formula  theory  unrelaxed work of separation [J/m²]
Zn(0001)/monolayer ZrNCl contact  ML-r²SCAN+rVV10  0.31
monolayer PdS2 on ZrSiSe  ML-r²SCAN+rVV10  0.28
Cu(100)/monolayer TiS<sub>3</sub> contact  ML-r²SCAN+rVV10  1.55
monolayer SnSe on Os(0001)  ML-r²SCAN+rVV10  2.51